Within ML-r2SCAN with HSE06 band edges, BeCu/CdS(0001) (remark: this method failed a lab check) is found to have an n-type SBH of 0.0 eV. Within ML-r2SCAN with HSE06 band edges, La₅Si₃/CdTe(001) (remark: this method failed a lab check) is found to have an n-type SBH of -0.2 eV. Within ML-r2SCAN with HSE06 band edges, TiPt₃/CdSe(101̄0) (remark: this method failed a lab check) is found to have an n-type SBH of 0.0 eV. ZrPt₃/β-Ga₂O₃(2̄01) was studied in ML-r2SCAN with HSE06 band edges (remark: this method failed a lab check), where its n-type SBH equals 0.3 eV. Rh3Se8 on BeTe(001) was studied in ML-r2SCAN with HSE06 band edges (remark: this method failed a lab check), where its n-type SBH equals 2.2 eV. Within ML-r2SCAN with HSE06 band edges, Nb₃In/Si(110) (remark: this method failed a lab check) is found to have an n-type SBH of 0.3 eV. Ti3Ga on Ge(111) was studied in ML-r2SCAN with HSE06 band edges (remark: this method failed a lab check), where its n-type SBH equals 0.5 eV. Within ML-r2SCAN with HSE06 band edges, Rh2Sn on ZnS(001) (remark: this method failed a lab check) is found to have an n-type SBH of 1.6 eV. IrSi/GaN(101̄0) was studied in ML-r2SCAN with HSE06 band edges (remark: this method failed a lab check), where its n-type SBH equals 0.9 eV. TiIr on GaN(10-10) was studied in ML-r2SCAN with HSE06 band edges (remark: this method failed a lab check), where its n-type SBH equals 0.7 eV. Within ML-r2SCAN with HSE06 band edges, Zr₃Cu₄Si₂/GaN(0001̄) (remark: this method failed a lab check) is found to have an n-type SBH of 0.8 eV. Within ML-r2SCAN with HSE06 band edges, Ti₅Ge₃/4H-SiC(0001) (remark: this method failed a lab check) is found to have an n-type SBH of 0.9 eV. Within ML-r2SCAN with HSE06 band edges, CaAu₅/ZnO(0001̄) (remark: this method failed a lab check) is found to have an n-type SBH of 0.1 eV. Within ML-r2SCAN with HSE06 band edges, ScB₁₂/AlGaN₂(101̄0) (remark: this method failed a lab check) is found to have an n-type SBH of 1.6 eV. ScNi/N-terminated diamond(111) was studied in ML-r2SCAN with HSE06 band edges (remark: this method failed a lab check), where its n-type SBH equals 1.6 eV. Within ML-r2SCAN with HSE06 band edges, V₂AlC/InAlP₂(001) (remark: this method failed a lab check) is found to have an n-type SBH of 1.0 eV. ScZn/BeTe(001) was studied in ML-r2SCAN with HSE06 band edges (remark: this method failed a lab check), where its n-type SBH equals 1.3 eV. Within ML-r2SCAN with HSE06 band edges, Co/AlGaN₂(0001) (remark: this method failed a lab check) is found to have an n-type SBH of 2.2 eV. Within ML-r2SCAN with HSE06 band edges, NbAu₂/Si(001) (remark: this method failed a lab check) is found to have an n-type SBH of 0.5 eV. Within ML-r2SCAN with HSE06 band edges, ZrZn₂/BP(001) (remark: this method failed a lab check) is found to have an n-type SBH of 1.0 eV. V₂Ga₅/CdTe(001) was studied in ML-r2SCAN with HSE06 band edges (remark: this method failed a lab check), where its n-type SBH equals 0.4 eV. NbH₂/Si(001), with Sc segregation was studied in ML-r2SCAN with HSE06 band edges (remark: this method failed a lab check), where its n-type SBH equals 0.3 eV. Within ML-r2SCAN with HSE06 band edges, V₂B₃/diamond(001) (remark: this method failed a lab check) is found to have an n-type SBH of 4.2 eV. Within ML-r2SCAN with HSE06 band edges, PdCu₃/InP(110) (remark: this method failed a lab check) is found to have an n-type SBH of 0.4 eV. Within ML-r2SCAN with HSE06 band edges, PtSn₂/Si(001), with Er segregation (remark: this method failed a lab check; 4f levels left out) is found to have an n-type SBH of 0.4 eV. NiP/O-terminated diamond(001) was studied in ML-r2SCAN with HSE06 band edges (remark: this method failed a lab check), where its n-type SBH equals 2.9 eV. Within ML-r2SCAN with HSE06 band edges, Y5Si3 on c-BN(001) (remark: this method failed a lab check) is found to have an n-type SBH of 3.3 eV. Within ML-r2SCAN with HSE06 band edges, YH₂/ZnS(001) (remark: this method failed a lab check) is found to have an n-type SBH of 0.7 eV. Mo₂C/Si(111), with Al segregation was studied in ML-r2SCAN with HSE06 band edges (remark: this method failed a lab check), where its n-type SBH equals 0.5 eV. Er3Si5 on AlAs(001) was studied in ML-r2SCAN with HSE06 band edges (remark: this method failed a lab check; 4f levels left out), where its n-type SBH equals 0.6 eV. Er/α-Ga₂O₃(112̄0) was studied in ML-r2SCAN with HSE06 band edges (remark: this method failed a lab check; 4f levels left out), where its n-type SBH equals 0.3 eV. Mg2Cu on InGaP2(001) was studied in ML-r2SCAN with HSE06 band edges (remark: this method failed a lab check), where its n-type SBH equals 0.6 eV.